These calculated values have been blurred a little, so none is exact.

The approximate r2SCAN meta-GGA data give the upper-bound estimate of the three-dimensional migration energy barrier for Be hopping between interstitial positions in 4H-SiC (P63mc, No. 186, 2+ charge state) as about 2.6 eV.
As for diffusion of Ti-site Ni via Ti vacancies in C54 TiSi2 (Fddd, No. 70), the upper-bound estimate of the three-dimensional migration energy barrier with approximate r2SCAN meta-GGA comes out at 4.23 eV.
Approximate r2SCAN meta-GGA | diffusion of Ta-site Cu via Ta vacancies in WC-type TaN (P-6m2, No. 187) (remark: 2 of the search's elastic bands or relaxations gave no result, which could hide a lower path) | upper-bound estimate of the three-dimensional migration energy barrier | about 4.05 eV
[approximate r2SCAN meta-GGA] The upper bound on the migration barrier in the (0 0 1) plane for Ta migration by the interstitial mechanism in Ga2O3 (C2/m, β-phase, charge +5) (remark: In r2SCAN a form with the displaced host atom further from the guest, or the host further rearranged, lies up to 0.3 eV below the lowest compact form; The r2SCAN search in 240 sites also met a path whose top is at only about 1.6 eV) is about 2.55 eV.
Evaluating the upper-bound estimate of the three-dimensional migration energy barrier for Sn hopping between interstitial positions in GaN (2+ charge state) with approximate r2SCAN meta-GGA gives about 2.33 eV.
The table lists the approximate r2SCAN meta-GGA upper-bound estimate of the three-dimensional migration energy barrier for diffusion of Si-site Bi via Si vacancies in 4H-SiC (P63mc, No. 186, 1+ charge state, unpaired electrons: 2) as 7.6 eV.
Density functional theory with approximate r2SCAN meta-GGA puts the upper-bound estimate of the three-dimensional migration energy barrier for Sb hopping between interstitial positions in ordered ferroelectric HfZrO4 (Pc, No. 7, 1- charge state) (remark: In r2SCAN a form with the displaced host atom further from the guest, or the host further rearranged, lies up to 0.4 eV below the lowest compact form) at about 3.3 eV.
The approximate r2SCAN meta-GGA number for the upper bound on the migration barrier in the (0 1 0) plane of Mo hopping between interstitial positions in polar orthorhombic HfO2 (Pca21, No. 29, 2+ charge state) (remark: If the spin changes on the way, to 2 unpaired electrons, the barrier in r2SCAN could be as low as 2.79 eV; If the spin changes on the way, to 2 unpaired electrons, the barrier in HSE06 could be as low as 2.98 eV) is about 3.18 eV.
The approximate r2SCAN meta-GGA number for the upper bound on the migration barrier in the (2 0 -1) plane of Ni migration by the interstitial mechanism in Al2O3 (C2/m, θ-phase, charge +2, unpaired electrons: 2) is about 1.2 eV.
